Calculated results with some random noise added

crystal	space group	case	theory	remark	result
GaP	F-43m	B migration by the interstitial mechanism, zinc-blende, charge -1	approximate r2SCAN	-	Em (3D) 1.09 eV
α-aluminum(III) oxide	-	Ti–C complex (Ti_Al–C_O)	approximate HSE06	C_O–Ti_Al(-3) has rearranged away from the named sites	E(-2/-3) - E_VBM 7.66 eV
β-trisilicon tetranitride	-	O–C complex (O_N–C_N)	approximate HSE06	-	association energy (energy cost of separating the pair) for (C_N–O_N)[+2] from C_N[+1] + O_N[+1] -0.66 eV
diamond cubic elemental silicon	Fd-3m	Au–Al complex (Au_Si–Al_Si)	approximate HSE06	-	association energy (energy cost of separating the pair) for EF at the VBM 1.01 eV
h-BN	P63/mmc	Be on B's site	approximate HSE06	-	acceptor ionization energy (0/-1) 0.87 eV
2H-WSe2	P63/mmc	vacancy of Se next to interstitial H	approximate HSE06	-	association energy (energy cost of separating the pair) for (V_Se–H_i)[-1] from V_Se[-1] + H_i[0] 2.41 eV
HfO2	Pca21	Ti on Hf's site next to interstitial O	approximate HSE06	the host may rearrange around O_i(+2)	association energy (energy cost of separating the pair) for (Ti_Hf–O_i)[+2] from Ti_Hf[0] + O_i[+2] 0.46 eV
monoclinic zirconium(IV) oxide	-	Nb–N complex (Nb_Zr–N_O)	approximate HSE06	N_O–Nb_Zr(+6) may not be converged; N_O–Nb_Zr(+5) may not be converged	E(+6/+5) - E_VBM 1.38 eV
hafnium(IV) silicate	I41/amd	H–La complex (H_i–La_Hf)	approximate HSE06	-	E(+1/0) - E_VBM 0.2 eV
wurtzite AlN	P63mc	Be on Al's site next to Ge on Al's site	approximate HSE06	-	association energy (energy cost of separating the pair) for (Be_Al–Ge_Al)[+1] from Be_Al[0] + Ge_Al[+1] 0.33 eV
wurtzite gallium mononitride	P63mc	Zn–Ca complex (Zn_Ga–Ca_Ga)	approximate HSE06	the host may rearrange around Ca_Ga–Zn_Ga(+1)	E(+1/-1) - E_VBM 0.78 eV
zinc-blende SiGe	-	Sb–C complex (Sb_Si–C_Si), an ordered alloy	approximate HSE06	C_Si–Sb_Si(+1) can rearrange into a lower defect; C_Si(0) can rearrange into a lower defect	association energy (energy cost of separating the pair) for neutral pair from neutral constituents 0.17 eV
hafnium zirconate	Pc	Si–Sc complex (Si_Hf–Sc_Hf), an ordered alloy	approximate HSE06	-	association energy (energy cost of separating the pair) for neutral pair from neutral constituents 1.05 eV
InGaZnO4	P2/m	Zn on Ga's site next to a vacancy of O, an ordered alloy	approximate HSE06	-	E(+1/-1) - E_VBM 3.05 eV
beta-gallium sesquioxide	C2/m	Li–Li complex (Li_Ga–Li_Ga)	approximate HSE06	-	E_CBM - E(-1/-3) 1.42 eV
diamond-cubic germanium	Fd-3m	S–vacancy pair (V_Ge–S_Ge)	approximate HSE06	-	E_CBM - E(0/-1) 0.34 eV
calcium difluoride	Fm-3m	Ag diffusing interstitially, fluorite-type, neutral, unpaired electrons: 1	approximate r2SCAN	-	Em (3D) 0.75 eV
zinc-blende gallium monoarsenide	-	vacancy–Si complex (V_Ga–Si_Ga)	approximate HSE06	v_Ga can rearrange into a lower defect	association energy (energy cost of separating the pair) for (Si_Ga–V_Ga)[0] from Si_Ga[+1] + V_Ga[-1] 0.91 eV
4H-carborundum	-	F–vacancy complex (F_i–V_Si)	approximate HSE06	v_Si–F_i can rearrange into a lower defect	E_CBM - E(-1/-2) 0.52 eV
low quartz (silicon(IV) oxide)	-	F–N complex (F_i–N_O)	approximate HSE06	N_O–F_i can rearrange into a lower defect; F_i can rearrange into a lower defect	association energy (energy cost of separating the pair) for (N_O–F_i)[0] from N_O[0] + F_i[0] 2.75 eV
wurtzite zinc monoxide	-	vacancy–Si complex (V_O–Si_Zn)	approximate HSE06	-	association energy (energy cost of separating the pair) for (Si_Zn–V_O)[+2] from Si_Zn[+2] + V_O[0] -1.19 eV
zinc-blende InP	F-43m	interstitial H next to interstitial H	approximate HSE06	-	association energy (energy cost of separating the pair) for EF at midgap 0.62 eV
yttrium oxide fluoride	R-3m	S diffusing interstitially, rhombohedral, -2 charge state	approximate r2SCAN	In r2SCAN a form with the displaced host atom further from the guest, or the host further rearranged, lies up to 0.2 eV below the lowest compact form	2D migration barrier in the (0 0 1) plane 0.42 eV
TiC	Fm-3m	Zn migration by the vacancy mechanism, rock-salt, on Ti's site, paired with a vacancy of Ti	approximate r2SCAN	The search reached its limit of time before it had tried every likely hop, so a lower path is likelier than usual; The C atoms round a vacancy of Ti can bond to each other in many ways, of which a search meets only some	Em (3D) 5.99 eV
carbon	Fd-3m	Pt diffusing interstitially, diamond-cubic, neutral	approximate r2SCAN	-	Em (3D) 4.39 eV
hexagonal lanthanum sesquioxide	-	Si–Si complex (Si_La–Si_La)	approximate HSE06	-	E(+3/+2) - E_VBM 0.63 eV
cubic scandium sesquioxide	Ia-3	oxygen divacancy (V_O–V_O)	approximate HSE06	-	E_CBM - E(+2/+1) 1.41 eV
wurtzite beryllium monoxide	P63mc	O-site F (F_O)	approximate HSE06	-	E_CBM - E(+1/-1) 2.23 eV
titanium(IV) oxide	P42/mnm	Ni diffusing interstitially, rutile, +2 charge state, unpaired electrons: 2	approximate r2SCAN	By the program's test, r2SCAN's top is a crossing of two electronic states, and not a smooth saddle	energy barrier for migration along [0 0 1] 1.12 eV